Surrogate-model predictions

When the Cd_Hf substitutional defect with W substituting for Hf as its nearest neighbour in baddeleyite-type HfO2 is calculated with ML-predicted HSE06, the pair binding energy (Cd_Hf(-2) + W_Hf(0) → Cd_Hf–W_Hf(-2)) is 0.14 eV.